# ML estimates for possibly hypothetical materials (not calculations)

When a (001)-oriented surface of Mg$_{7}$Ga$_{3}$Co$_{8}$Te (space group Pmma) is calculated with ML-DFT-r2SCAN, the surface energy is 0.4 J/m². When Ge/GaAs0.375P0.5625Sb0.0625 on Si(110) is calculated with ML-HSE06 + SOC (remark: this method failed a lab check), the hole barrier from the first layer into the second is 0.8 eV. We ran ML-r2SCAN+U on Ac$_{16}$CuMg$_{7}$O$_{32}$ (space group P$\bar{1}$) and found that its formation energy is -3.4 eV per atom. When the Mg$_{Er}$ defect in Er$_{3}$KSnS$_{7}$ (space group P6$_{3}$) (in the growth limit that most favours this defect) is calculated with ML-r2SCAN with HSE06 band edges (remark: further charges may be stable), the formation energy with Fermi level in mid gap is 0.8 eV. When VRh$_{2}$Pd (space group P4/mmm) is calculated with ML-DFT-r2SCAN, the plasma frequency is 5.1 eV. When InFeCl$_{5}$ (space group P$\bar{1}$) is calculated with ML-r2SCAN+U+rVV10, the mean electron effective mass is 2.6 electron masses. We ran ML-DFT-r2SCAN on Zr$_{2}$IrPt$_{5}$ (space group Pbam) and found that its plasma frequency is 3.5 eV. We ran ML-DFT-r2SCAN on ordered Ba$_{0.5}$Ca$_{0.5}$RhGa (space group P$\bar{3}$m1) and found that its plasma frequency is 3.7 eV. When non-crystalline As$_{54}$P$_{6}$Se$_{40}$ (at.%) is calculated with ML-DFT-r2SCAN (remark: a learned potential made the glass), the static dielectric constant is 13. We ran ML-r2SCAN+rVV10 on the PbBi$_{2}$S$_{4}$ bilayer (remark: this method failed a lab check) and found that its work of separation is 0.28 J/m². When the ZrMo$_{2}$–InGaP$_{2}$(110) interface is calculated with ML-r2SCAN with HSE06 band edges (remark: this method failed a lab check), the electron barrier is 0.8 eV. We ran ML-r2SCAN+U on Mg3FeSi2MoO11 (space group Pna21) and found that its bulk modulus is 126 GPa.